All values below are estimates from a machine-learned model of what the named method would give, not calculations or measurements. Some random noise has been added.

Density functional theory with estimated HSE06 puts the binding energy of the complex for neutral defects (positive means attraction) for the Bi-Pt pair (Bi_C–Pt_Si) in 4H-silicon carbide (P63mc, #186) at 3.9 eV.
Going by estimated HSE06, the binding energy E_b for neutral pair from neutral constituents (> 0 is attractive) for the complex formed by the Nb interstitial and the Ag interstitial (Nb(i)–Ag(i)) in tetragonal ZrSiO4 (zirconium silicate) (I41/amd) should be -0.1 eV.
Q: What is the estimated HSE06 binding energy for neutral pair from neutral constituents (positive means attraction) for H on O's site next to interstitial Li in rutile TiO2 (P42/mnm)? A: 1.9 eV.
With estimated HSE06, the binding energy (positive if they attract) (between neutral defects) for Br on O's site next to Ti on Sn's site in alpha-SnO (P4/nmm) is 1.42 eV.
Evaluating the binding energy (positive if they attract) (between neutral defects) for the Se–Zr complex (SeO–ZrSr) in tetragonal SrTiO₃ (#140) with estimated HSE06 gives 0.9 eV.
The binding energy of the complex (neutral pair from neutral constituents, positive = bound) for silver replacing zinc complexed with silicon replacing sulfur in zinc-blende ZnS (F4̄3m, no. 216), according to estimated HSE06, is 1.7 eV.
Next is a defect pair of Zn at an interstitial site and Ru at an interstitial site (Zn_i–Ru_i) in bixbyite indium sesquioxide (Ia-3), where estimated HSE06 puts the binding energy Eb (> 0 is attractive) for neutral defects at about -0.2 eV.
In estimated HSE06, the E$_{bind}$ for neutral defects (energy cost of separating the pair) associated with Sr on Sn's site next to interstitial H in alpha-SnO (P4/nmm) is 0.8 eV.
In this work, the binding energy (positive if they attract) (between neutral defects) for Ta on the Ge site complexed with an interstitial vanadium atom in α-quartz germanium oxide (#152) at the estimated HSE06 level is 0.3 eV.
The predicted binding energy of the complex (neutral defects, positive = bound) for an Au–Ru defect pair (Au$_{Hf}$–Ru$_{i}$) in hafnon (HfSiO$_{4}$), using estimated HSE06, is 5.69 eV.
For the E_bind for neutral defects (energy cost of separating the pair) for a complex of the Sc interstitial and the vanadium interstitial in rhombohedral LaAlO₃ (R3̄c), the estimated HSE06 value is about 1.4 eV.
The binding energy (positive if they attract) (between neutral defects) for a nearest-neighbor Te_{O}–Ta_{Be} pair in bromellite (beryllia), according to estimated HSE06, is 0.1 eV.
For a system consisting of the (Ba_Al–Bi_N) defect complex in 2H-aluminum nitride, the estimated HSE06 E_b (positive if bound) for neutral pair from neutral constituents is 1.1 eV.
